Approximate values from a learned model for materials that may not exist (not calculations):

At the ML-r2SCAN level, monoclinic CaAgIn₃ [C2/m, no. 12] shows a Debye velocity of 1.91 km/s.
At the ML-r2SCAN level, Cd5Ti [P4/mmm] shows a Debye velocity of 1.89 km/s.
According to ML-r2SCAN, orthorhombic AlGeAsO₆ [Pmn2₁, no. 31] has a Debye velocity of 5.90 km/s.
At the ML-r2SCAN level, triclinic Ag₅Au₃Se₄ [P1, no. 1] shows a Debye velocity of 1.165 km/s.
At the ML-r2SCAN level, tetragonal Sr₁₁CuP₁₄Rh₁₄ [P4̄m2, no. 115] shows a Debye velocity of 3.16 km/s.
According to ML-r2SCAN+rVV10, C4H6MgN8 [P21/c] has a Debye velocity of 3.06 km/s.
According to ML-r2SCAN+rVV10, monoclinic AgCd₂GaTe₂S₂ [Cm, no. 8] has a Debye velocity of 1.85 km/s.
According to ML-r2SCAN, tetragonal TiCo₇Mo₄Rh₁₀ [P4/mmm, no. 123] has a Debye velocity of 3.72 km/s.
At the ML-r2SCAN level, tetragonal Al₃CaZn₄ [I4/mmm, no. 139] shows a Debye velocity of 3.15 km/s.
According to ML-r2SCAN, orthorhombic CaLa₂AlNi₁₃ [Pmmm, no. 47] has a Debye velocity of 3.15 km/s.
According to ML-r2SCAN+rVV10, monoclinic Tl₉Ga₃Cu₆Bi₂Te₁₅ [P2₁/c, no. 14] has a Debye velocity of 1.61 km/s.
At the ML-r2SCAN+U level, monoclinic CuRhTeO₆ [C2/c, no. 15] shows a Debye velocity of 3.10 km/s.
At the ML-r2SCAN level, tetragonal Ti₁₀Mn₂ZnCo₇ [I4/mcm, no. 140] shows a Debye velocity of 3.91 km/s.
According to ML-r2SCAN, triclinic TaNi₂MoPt₂W₂ [P1, no. 1] has a Debye velocity of 2.97 km/s.
At the ML-r2SCAN+U level, orthorhombic Ce₂SnO₄U [Pbcm, no. 57] shows a Debye velocity of 2.62 km/s.
At the ML-r2SCAN level, tetragonal Mg₆VCu₂Si₃Rh [I4̄m2, no. 119] shows a Debye velocity of 4.08 km/s.
According to ML-r2SCAN+rVV10, GaVSe2S2 [P-1] has a Debye velocity of 1.86 km/s.
According to ML-r2SCAN, orthorhombic Ta₅Al₃ [Aea2, no. 41] has a Debye velocity of 3.08 km/s.
At the ML-r2SCAN level, orthorhombic Y₃Zn₄ [Immm, no. 71] shows a Debye velocity of 2.72 km/s.
According to ML-r2SCAN, Ce2Pd4GaSi3 [P4/mmm] has a Debye velocity of 2.69 km/s.
At the ML-r2SCAN level, tetragonal La₂Pt₈Sb [I4mm, no. 107] shows a Debye velocity of 2.06 km/s.
According to ML-r2SCAN+rVV10, cubic S₄P₃ [I4̄3d, no. 220] has a Debye velocity of 1.92 km/s.
At the ML-r2SCAN+U level, tetragonal AlYTiO₄ [I4mm, no. 107] shows a Debye velocity of 5.11 km/s.
According to ML-r2SCAN, Sc3MnO [Cmcm] has a Debye velocity of 4.18 km/s.